# Machine-learning estimates for known or invented materials (not calculations)

WIr–F-terminated diamond(001) interface
functional: ML-r2SCAN meta-GGA
interface energy per unit area: -1.0 J/m²

BaSi6–Si(110) interface, with segregated La
functional: ML-r2SCAN meta-GGA
interface energy per unit area: -0.1 J/m²

ErSb–N-terminated diamond(001) interface
functional: ML-r2SCAN meta-GGA
interface energy per unit area: 2.2 J/m²

VNi2–Si(110) interface, with segregated Ag
functional: ML-r2SCAN meta-GGA
interface energy per unit area: 0.1 J/m²

TiN on 3C-SiC(001)
functional: ML-r2SCAN meta-GGA
interface energy per unit area: 2.0 J/m²

IrSi–H-terminated diamond(110) interface
functional: ML-r2SCAN meta-GGA
interface energy per unit area: 1.0 J/m²

SrGe–GaAs(001) interface
functional: ML-r2SCAN meta-GGA
interface energy per unit area: -0.4 J/m²

Hf2Au on β-Ga2O3(001)
functional: ML-r2SCAN meta-GGA
interface energy per unit area: -3.5 J/m²

YPt3–GaAs(001) interface
functional: ML-r2SCAN meta-GGA
interface energy per unit area: 0.2 J/m²

HfNi2Ga–Si(001) interface, with segregated Mg
functional: ML-r2SCAN meta-GGA
interface energy per unit area: 0.4 J/m²

TaNi3–diamond(001) interface
functional: ML-r2SCAN meta-GGA
interface energy per unit area: 3.8 J/m²

TaB2–ZnS(110) interface
functional: ML-r2SCAN meta-GGA
interface energy per unit area: 0.9 J/m²

PtGe2 on diamond(001)
functional: ML-r2SCAN meta-GGA
interface energy per unit area: 4.1 J/m²

CrP2–GaN(10-10) interface
functional: ML-r2SCAN meta-GGA
interface energy per unit area: 1.9 J/m²

YAs–GaAs(110) interface
functional: ML-r2SCAN meta-GGA
interface energy per unit area: 0.7 J/m²

HfC–β-Ga2O3(-201) interface
functional: ML-r2SCAN meta-GGA
interface energy per unit area: -2.5 J/m²

Ti3Ga–BP(110) interface
functional: ML-r2SCAN meta-GGA
interface energy per unit area: 0.4 J/m²

VB on SiGe(110)
functional: ML-r2SCAN meta-GGA
interface energy per unit area: 1.9 J/m²

Mo5Si3–InGaP2(110) interface
functional: ML-r2SCAN meta-GGA
interface energy per unit area: 1.4 J/m²

Ag–BeTe(001) interface
functional: ML-r2SCAN meta-GGA
interface energy per unit area: 0.8 J/m²

TaGe2 on GaN(10-10)
functional: ML-r2SCAN meta-GGA
interface energy per unit area: 1.7 J/m²

CuAl2 on ZnO(10-10)
functional: ML-r2SCAN meta-GGA
interface energy per unit area: -2.9 J/m²

ScB2 on N-terminated diamond(001)
functional: ML-r2SCAN meta-GGA
interface energy per unit area: 1.7 J/m²

ScP–GaAs(001) interface
functional: ML-r2SCAN meta-GGA
interface energy per unit area: 0.7 J/m²